These calculated values have been blurred a little, so none is exact

With approximate HSE06, we obtain for the F-on-O substitution with Nb at a site normally held by Hf as its nearest neighbour in m-HfO2 a complex binding energy for total charge +1 of -0.11 eV.